A fitted model's guesses for real and hypothetical materials

We ran ML-r²SCAN and r²SCAN+rVV10 on monoclinic Pb2P2Se6 (P21/c, no. 14) and found that its electronic permittivity is 9.1.
When rhombohedral Zn2InCr3S8 (R-3m, no. 166) is calculated with ML-r²SCAN and HSE06, the electronic permittivity is 7.12.